Properties predicted by machine learning for known or invented materials (not calculations).

CuPd (110)/MgWO$_{4}$ (010)
functional: ML-r2SCAN+rVV10 with HSE06 band edges
n-type Schottky barrier: 1.14 eV

Tl3Y3NpS8 (R-3m)
functional: ML-r2SCAN+rVV10
CBM effective mass: 4.6 m_e

cubic ScPtSb (110) deposited on cubic InP (111)B, coincidence cell 2
functional: ML-r2SCAN+rVV10
remark: this method failed a lab check
separation work: 1.72 J/m2

Sr2In2O5 (C2/m), interstitial H, in the growth that favours it most
functional: ML-r2SCAN with HSE06 band edges
remark: further charges may be stable
energy of defect formation with the Fermi level at the gap centre: -0.02 eV

C$_{4}$H$_{20}$FO$_{4}$Nb (I4$_{1}$/a, no. 88)
functional: ML-r2SCAN+rVV10
G-modulus: 6.4 GPa

LaNiInRuO$_{6}$ (C2, no. 5), at 300 K
functional: ML-r2SCAN+U
lattice thermal conductivity κ$_{pure}$ of isotopically pure material: 4.7 W/m·K

GaSnIrO$_{6}$ (P4$_{2}$nm, no. 102)
functional: ML-HSE06
electronic dielectric constant: 6.15

Ge channel with an amorphous Ti$_{0.8}$P$_{0.2}$O$_{2.1}$ dielectric
functional: ML-r2SCAN with hybrid band edges
remark: a learned potential made the glass; this method failed a lab check
conduction band offset (barrier for electrons): 1.39 eV

Sc$_{3}$Ag$_{2}$CuBa$_{3}$ (P4/n, no. 85)
functional: ML-r2SCAN
plasma frequency ω$_{p}$: 1.88 eV

In2TeS2 (Cc)
functional: ML-r2SCAN
remark: without LO-TO splitting
highest Γ-point phonon frequency: 325 cm-1

Pnma Bi2S3(100) on P-43m Cu3TaS4(100)
functional: ML-r2SCAN+rVV10
remark: this method failed a lab check
separation work: 0.64 J/m2

magnesium silicon nitride (MgSiN$_{2}$) (Pna2$_{1}$, no. 33), substitutional W impurity at the N site (WN)
functional: ML-HSE06
remark: further charges may be stable
acceptor level (0/−) above E$_{v}$: 3.85 eV

InGaAs (62.5% In)/AlAsSb (68.75% Sb) heterostructure, strained to InP (001)
functional: ML-HSE06+SOC
remark: this method failed a lab check
valence band step from AlAs$_{0.3125}$Sb$_{0.6875}$ to In$_{0.625}$Ga$_{0.375}$As: -0.17 eV

body-centered tetragonal In (101) deposited on hexagonal LaGa$_{2}$ (0001)
functional: ML-r2SCAN+rVV10
remark: this method failed a lab check
separation work: 2.07 J/m2

P2S3 (P-1), P and S on each other's sites, charge: 0
functional: ML-r2SCAN+rVV10
formation energy of a close antisite pair: 2.48 eV

K (110)/KMgF$_{3}$ (110)
functional: ML-r2SCAN+rVV10
remark: this method failed a lab check
ideal work of separation (W$_{sep}$): 0.34 J/m2